Estimated by a model fitted to DFT

| Formula | Functional | Remark | Work of separation [J/m²] |
|---|---|---|---|
| Pd(100) grown on Bi2Te2S(0001) | surrogate r²SCAN+rVV10 | this method failed a lab check: work of separation | 1.5 |
| Pnnm Zr2Se(010) on Cmcm CaSO4(001) | surrogate r²SCAN+rVV10 | this method failed a lab check: work of separation | 0.76 |
| MgPd(100) grown on InAs(100) | surrogate r²SCAN+rVV10 | this method failed a lab check: work of separation | 2.5 |
| SiSe2(010) grown on LiRhO2(10-14) | surrogate r²SCAN+rVV10 | - | 0.63 |
| NaF(100) grown on Mg2Ge(111) | surrogate r²SCAN+rVV10 | - | 0.55 |
| fcc Co(100) grown on Bi2Ir2O7(100) | surrogate r²SCAN+rVV10 | - | 2 |
| I4/mcm Mo5Si3(110) on P-6m2 WN(0001) | surrogate r²SCAN+rVV10 | - | 5.85 |
| BP(111)B grown on CuScO2(10-10) | surrogate r²SCAN+rVV10 | - | 1.15 |
| Rb2SnCl6(110) grown on Sb2TeSe2(0001) | surrogate r²SCAN+rVV10 | - | 0.19 |
| MgS(100) grown on SrO2(001) | surrogate r²SCAN+rVV10 | - | 0.95 |
| Cmcm TiSi2(010) on P63/mmc Er(10-11) | surrogate r²SCAN+rVV10 | - | 3.47 |
| MgAg(110) grown on Ta2B(101) | surrogate r²SCAN+rVV10 | - | 2.77 |